Values estimated by a neural network for real and hypothetical materials:

Compound & Symmetry & Functional & Result \\
\hline
Mg$_{16}$Zn$_3$Cu$_8$Ag & I$\bar{4}$m2 & ML-r2SCAN meta-GGA & density 4.19 g/cm³ \\
Fr$_2$MnI$_5$ & I4mm & ML-HSE06 hybrid DFT & estimated least direct gap 0.59 eV \\